* orthorhombic Na$_{2}$Ge$_{3}$ (sodium germanide) (P2$_{1}$2$_{1}$2$_{1}$, No. 19): ML-r²SCAN+rVV10 splitting between the lowest and second-lowest conduction bands 0.0 eV
* triclinic B$_{3}$H$_{14}$PtC$_{3}$Br$_{4}$N$_{2}$ (P$\bar{1}$, No. 2): ML-r²SCAN+rVV10 splitting between the lowest and second-lowest conduction bands 0.5 eV
* orthorhombic Li$_{3}$AlN$_{2}$ (lithium aluminum nitride) (Ibam, No. 72): ML-r²SCAN splitting between the lowest and second-lowest conduction bands 0.8 eV
* monoclinic BeB$_{6}$C (C2/m, No. 12): ML-r²SCAN splitting between the lowest and second-lowest conduction bands 1.1 eV
* rhombohedral Rb$_{2}$GeSe$_{3}$O$_{12}$ (R$\bar{3}$m, No. 166): ML-r²SCAN splitting between the lowest and second-lowest conduction bands 3.4 eV
* monoclinic Ba$_{5}$Si$_{2}$P$_{6}$ (Cc, No. 9): ML-r²SCAN+rVV10 splitting between the lowest and second-lowest conduction bands 0.1 eV
* gamma-Cu$_{2}$V$_{2}$O$_{7}$: ML-r²SCAN splitting between the lowest and second-lowest conduction bands 0.1 eV
* Fr4P7H8Br4 (P3m1): ML-r²SCAN+rVV10 splitting between the lowest and second-lowest conduction bands 0.4 eV
* triclinic C$_{9}$H$_{12}$ClSe (P$\bar{1}$, No. 2): ML-r²SCAN+rVV10 splitting between the lowest and second-lowest conduction bands 0.2 eV
* monoclinic Na$_{2}$PbCd$_{2}$O$_{4}$ (sodium lead cadmium oxide) (C2/m, No. 12): ML-r²SCAN splitting between the lowest and second-lowest conduction bands 1.8 eV
* P20H22GeN8O6 (P-1): ML-r²SCAN+rVV10 splitting between the lowest and second-lowest conduction bands 0.1 eV
* orthorhombic Ba$_{5}$CaAs$_{3}$P (Pnma, No. 62): ML-r²SCAN+rVV10 splitting between the lowest and second-lowest conduction bands 0.1 eV
* hexagonal Sr$_{3}$MgH$_{8}$ (strontium magnesium hydride) (P6$_{3}$mc, No. 186): ML-r²SCAN splitting between the lowest and second-lowest conduction bands 0.1 eV
* orthorhombic Ge$_{2}$As$_{2}$S$_{7}$ (Pba2, No. 32): ML-r²SCAN splitting between the lowest and second-lowest conduction bands 0.0 eV
* triclinic C$_{36}$H$_{16}$La$_{4}$O$_{2}$ (P$\bar{1}$, No. 2): ML-r²SCAN+rVV10 splitting between the lowest and second-lowest conduction bands 0.2 eV
* rhombohedral LiRbF$_{6}$ (lithium rubidium fluoride) (R$\bar{3}$, No. 148): ML-r²SCAN splitting between the lowest and second-lowest conduction bands 0.2 eV
* monoclinic PbSnAt$_{4}$ (P2/m, No. 10): ML-r²SCAN+rVV10 splitting between the lowest and second-lowest conduction bands 0.5 eV
* tetragonal FrNa$_{2}$NbSe$_{4}$ (francium sodium niobium selenide) (I$\bar{4}$2m, No. 121): ML-r²SCAN+rVV10 splitting between the lowest and second-lowest conduction bands 0.1 eV
* N13H6GeO5 (P-1): ML-r²SCAN+rVV10 splitting between the lowest and second-lowest conduction bands 0.6 eV
* trigonal PbTi$_{2}$O$_{6}$ (lead titanium oxide) (P$\bar{3}$1m, No. 162): ML-r²SCAN splitting between the lowest and second-lowest conduction bands 2.1 eV
* monoclinic CdB$_{12}$H$_{12}$ (Cc, No. 9): ML-r²SCAN+rVV10 splitting between the lowest and second-lowest conduction bands 0.1 eV
* tetragonal intermetallic Zr$_{2}$Co$_{2}$InBi (I$\bar{4}$2d, No. 122): ML-r²SCAN splitting between the lowest and second-lowest conduction bands 0.0 eV
* monoclinic SrAgYTe$_{3}$ (strontium silver yttrium telluride) (P2$_{1}$/m, No. 11): ML-r²SCAN+rVV10 splitting between the lowest and second-lowest conduction bands 0.4 eV
* rhombohedral HfFePb$_{4}$I$_{9}$Cl (R3, No. 146): ML-r²SCAN+rVV10 splitting between the lowest and second-lowest conduction bands 0.1 eV
* monoclinic Fr$_{4}$Ge(Se$_{2}$S$_{6}$)$_{2}$ (C2/c, No. 15): ML-r²SCAN+rVV10 splitting between the lowest and second-lowest conduction bands 0.0 eV
* N4H6Se4 (P21/c): ML-r²SCAN+rVV10 splitting between the lowest and second-lowest conduction bands 0.1 eV
* monoclinic Mg$_{4}$GeSe$_{6}$ (Cc, No. 9): ML-r²SCAN+rVV10 splitting between the lowest and second-lowest conduction bands 0.7 eV
* monoclinic Cs$_{2}$CdSnTe$_{4}$ (cesium cadmium tin telluride) (C2/c, No. 15): ML-r²SCAN+rVV10 splitting between the lowest and second-lowest conduction bands 0.2 eV
* triclinic Na$_{3}$TeCl$_{7}$ (P$\bar{1}$, No. 2): ML-r²SCAN+rVV10 splitting between the lowest and second-lowest conduction bands 0.2 eV
* MnSnI4 (C2/m): ML-r²SCAN+rVV10 splitting between the lowest and second-lowest conduction bands 0.4 eV
* monoclinic C$_{16}$H$_{13}$BrI$_{2}$O$_{3}$ (Cc, No. 9): ML-r²SCAN+rVV10 splitting between the lowest and second-lowest conduction bands 0.0 eV
* NbF5 (Pnma): ML-r²SCAN+rVV10 splitting between the lowest and second-lowest conduction bands 0.0 eV